Within ML-r2SCAN+rVV10 with HSE06 band edges, LaAlO₃(10−10) with a Rh(111) overlayer is found to have an electron barrier of 2.4 eV.
Within ML-r2SCAN+rVV10 with HSE06 band edges, Mo(110) on Al2SiO5(001) (andalusite structure) is found to have an electron barrier of 3.2 eV.
Within ML-r2SCAN+rVV10 with HSE06 band edges, SrMoO₄(001) with a Hf(0001) overlayer is found to have an electron barrier of 0.6 eV.
Within ML-r2SCAN+rVV10 with HSE06 band edges, Ca-terminated CaZrO₃(010) with a Rh(001) overlayer is found to have an electron barrier of 2.3 eV.
Within ML-r2SCAN+rVV10 with HSE06 band edges, corundum-structured Ga₂O₃(0001) with a Tl(0001) overlayer is found to have an electron barrier of 1.4 eV.
Within ML-r2SCAN+rVV10 with HSE06 band edges, HfGeO₄(001) with a Cr(110) overlayer is found to have an electron barrier of 1.9 eV.
Within ML-r2SCAN+rVV10 with HSE06 band edges, Mg-terminated KMgF₃(001) with an Au(001) overlayer is found to have an electron barrier of 5.3 eV.
Within ML-r2SCAN+rVV10 with HSE06 band edges, LiTaO₃(10−10) with a Sn(100) overlayer is found to have an electron barrier of 1.1 eV.
Within ML-r2SCAN+rVV10 with HSE06 band edges, Co(0001) on SiC(11−20) (4H structure) is found to have an electron barrier of 1.5 eV.
Li₃PO₄(110) with a Bi(0001) overlayer was studied in ML-r2SCAN+rVV10 with HSE06 band edges, where its electron barrier equals 5.1 eV.
Cd(0001) on TiO2-ended BaTiO3(001) (cubic perovskite structure) was studied in ML-r2SCAN+rVV10 with HSE06 band edges, where its electron barrier equals -0.1 eV.
InTaO₄(010) with a Sn(100) overlayer was studied in ML-r2SCAN+rVV10 with HSE06 band edges, where its electron barrier equals 1.8 eV.
Within ML-r2SCAN+rVV10 with HSE06 band edges, WO₃(010) with a CuZn(110) overlayer is found to have an electron barrier of 0.0 eV.
Ti(0001) on MgGa2O4(001) (spinel structure) was studied in ML-r2SCAN+rVV10 with HSE06 band edges, where its electron barrier equals 0.7 eV.
SrSnO₃(001) with a Pd(001) overlayer was studied in ML-r2SCAN+rVV10 with HSE06 band edges, where its electron barrier equals 0.8 eV.
Within ML-r2SCAN+rVV10 with HSE06 band edges, Pd(001) on HfO2(110) (polar orthorhombic hafnia structure) is found to have an electron barrier of 3.4 eV.
Within ML-r2SCAN+rVV10 with HSE06 band edges, TiN(001) on ZrSiO4(100) (zircon structure) is found to have an electron barrier of 1.2 eV.
Within ML-r2SCAN+rVV10 with HSE06 band edges, Y₂O₃(110) with a La(111) overlayer is found to have an electron barrier of 1.2 eV.
Nb(110) on TiO2-ended SrTiO3(001) (cubic perovskite structure) was studied in ML-r2SCAN+rVV10 with HSE06 band edges, where its electron barrier equals 0.1 eV.
Within ML-r2SCAN+rVV10 with HSE06 band edges, YAlO₃(001) with a Re(0001) overlayer is found to have an electron barrier of 3.3 eV.
Within ML-r2SCAN+rVV10 with HSE06 band edges, Nb₂O₅(100) with an Al₃Sc(111) overlayer is found to have an electron barrier of 0.3 eV.
LaScO₃(100) with a Ru(0001) overlayer was studied in ML-r2SCAN+rVV10 with HSE06 band edges, where its electron barrier equals 2.4 eV.
Within ML-r2SCAN+rVV10 with HSE06 band edges, Rh(001) on ZrO2(110) (polar orthorhombic hafnia structure) is found to have an electron barrier of 2.6 eV.
Within ML-r2SCAN+rVV10 with HSE06 band edges, Au(001) on LaOBr(001) (matlockite structure) is found to have an electron barrier of 1.9 eV.
NaF(110) with a K(110) overlayer was studied in ML-r2SCAN+rVV10 with HSE06 band edges, where its electron barrier equals 1.6 eV.
Within ML-r2SCAN+rVV10 with HSE06 band edges, AlF₃(11−20) with a TiN(001) overlayer is found to have an electron barrier of 1.5 eV.
rutile-structured GeO₂(110) with a Ta(110) overlayer was studied in ML-r2SCAN+rVV10 with HSE06 band edges, where its electron barrier equals 0.5 eV.
YTaO₄(−111) with a Ru(0001) overlayer was studied in ML-r2SCAN+rVV10 with HSE06 band edges, where its electron barrier equals 2.0 eV.
CuAu(101) on Sc2Si2O7(111) (thortveitite structure) was studied in ML-r2SCAN+rVV10 with HSE06 band edges, where its electron barrier equals 2.5 eV.
MgGa₂O₄(001) with a Be(0001) overlayer was studied in ML-r2SCAN+rVV10 with HSE06 band edges, where its electron barrier equals 1.7 eV.
Within ML-r2SCAN+rVV10 with HSE06 band edges, Bi₂O₃(010) with a Pt₃Sn(111) overlayer is found to have an electron barrier of 1.6 eV.
Within ML-r2SCAN+rVV10 with HSE06 band edges, YTaO₄(−111) with an Ir(001) overlayer is found to have an electron barrier of 2.4 eV.